# Surrogate-model predictions

When RuAgMg₁₁Ba₆K₂F₄₀ (space group P-1) is calculated with ML-HSE06, the estimated electronic band gap is 2.91 eV.

When AgCo3(SO4)2(OH)6 (space group R-3m) is calculated with ML-HSE06, the estimated electronic band gap is 4.50 eV.

We ran ML-G0W0 with spin-orbit coupling on Cs2CdGeSe4 (space group Pca21) and found that its estimated electronic band gap is 3.40 eV.

When H21C16N5 (space group P21/c) is calculated with ML-HSE06, the estimated electronic band gap is 3.65 eV.

When NbVO5 (space group P-1) is calculated with ML-evGW0, the estimated electronic band gap is 3.74 eV.

We ran ML-HSE06 on ZnClO₄H (space group C2/m) and found that its estimated electronic band gap is 6.56 eV.

We ran ML-HSE06 on Mg₂RbCs₂H₇ (space group P-1) and found that its estimated electronic band gap is 4.18 eV.

When AlSiP (space group Pmn2₁) is calculated with ML-HSE06, the estimated electronic band gap is 1.67 eV.

When Pu₄Si₅Se₆S₈ (space group P6mm) is calculated with ML-HSE06, the estimated electronic band gap is 1.88 eV.

We ran ML-HSE06 on Hf4Mn7PbO24 (space group Pbcn) and found that its estimated electronic band gap is 2.65 eV.

When ordered ZnSb₀.₂₅P₀.₇₅ (space group Pc) is calculated with ML-HSE06, the estimated electronic band gap is 0.71 eV.

We ran ML-HSE06 on Ca3Te2S3 (space group I4/m) and found that its estimated electronic band gap is 1.44 eV.

When ReNa₃O₅ (space group P3₁21) is calculated with ML-HSE06, the estimated electronic band gap is 4.11 eV.

We ran ML-HSE06 on CrRhSnO6 (space group P42nm) and found that its estimated electronic band gap is 0.71 eV.

We ran ML-GW (G0W0 from HSE06) on ordered CaZnTe₀.₂Se₁.₆S₀.₂ (space group R3m) and found that its estimated electronic band gap is 2.27 eV.

We ran ML-GW (G0W0 from r2SCAN) on ZnBa₃TeN₂ (space group P4/mmm) and found that its estimated electronic band gap is 1.39 eV.

When Ti₄GeN₃ (space group P6₃/mmc) is calculated with ML-HSE06, the estimated electronic band gap is 0.00 eV.

We ran ML-HSE06 on CdSr₂₃Ge₈O₄₀ (space group P4) and found that its estimated electronic band gap is 4.34 eV.

When Sc₄GeSb₂Te (space group I-42m) is calculated with ML-DD-RSH-CAM with spin-orbit coupling, the estimated electronic band gap is 0.35 eV.

When Bi₃SbO₇ (space group C222₁) is calculated with ML-HSE06, the estimated electronic band gap is 3.13 eV.

When InBSe₃ (space group P1) is calculated with ML-HSE06, the estimated electronic band gap is 2.09 eV.

When PbHf₂CaS₆ (space group Pmc2₁) is calculated with ML-HSE06, the estimated electronic band gap is 2.16 eV.

We ran ML-HSE06 on C₂₀H₂₄Cl₂N₈O₆Se₂ (space group P-1) and found that its estimated electronic band gap is 3.19 eV.

We ran ML-HSE06+D3 on GaBeAsSe (space group R3m) and found that its estimated electronic band gap is 2.18 eV.

When InScZnSe₄ (space group Pm) is calculated with ML-HSE06, the estimated electronic band gap is 1.45 eV.

When Sc5O5N (space group Cm) is calculated with ML-HSE06, the estimated electronic band gap is 0.00 eV.

We ran ML-HSE06 on Au₃La₄Te (space group P6₃/mmc) and found that its estimated electronic band gap is 0.00 eV.

We ran ML-HSE06 on Ca6FeMo3O14 (space group P4mm) and found that its estimated electronic band gap is 0.58 eV.

We ran ML-HSE06 on ordered Cs₀.₅Rb₁.₅PdPt (space group R-3) and found that its estimated electronic band gap is 0.18 eV.

When SrCdCl2 (space group R-3m) is calculated with ML-HSE06, the estimated electronic band gap is 2.36 eV.

When Sn₂Ag₂ScY (space group P3m1) is calculated with ML-HSE06, the estimated electronic band gap is 0.00 eV.

We ran ML-HSE06 on MnIn₂Ge (space group Fmmm) and found that its estimated electronic band gap is 0.00 eV.